Estimates, from a fitted model

Columns: ML-estimated thermal conductivity [W/(cm K)]; ML-estimated formation enthalpy [eV per atom]; ML-estimated CTE [10⁻⁶/K]; ML-estimated volume per atom V₀ [Å³ per atom]; ML-estimated modulus of compression [GPa]
KCdSbS3 (No. 15) = 0.0083, -0.77, 19, 26.8, 22.7
Rb6TbInO6 = 0.0087, -1.9, 21, 21.8, 42.4
PtS2I2O4 = 0.0274, -0.74, 22, 22.6, 15.1
Cs9SbTe6 = 0.00418, -1.1, 33, 49.1, 12.4
Yb4Si2Sb3O7 = 0.0388, -2.6, 14, 16.39, 92
LaCdSeO = 0.0230, -2.3, 14, 21.4, 66
FeMnO2 (No. 166) = 0.050, -1.7, 11, 10.78, 145
Sr3ZrSb5 = 0.0397, -1.0, 16, 30.3, 45.9